## CeCrMnGe$_{2}$ in I$\bar{4}$m2
ML-DFT (r2SCAN) results
Fermi-level spin polarization: -7 %

## LaRhAuSi2 in I-4m2
ML-DFT (r2SCAN) results
−ε′/ε″ (633 nm): 0.09

## MnV$_{2}$O$_{6}$ in P1
ML-r²SCAN+U results
V/N: 11.7 Å³/atom

## Y$_{3}$Au$_{4}$Zn$_{2}$ in C2/m
ML-DFT (r2SCAN) results
interband ε$_{2}$ at 5 eV: 7.22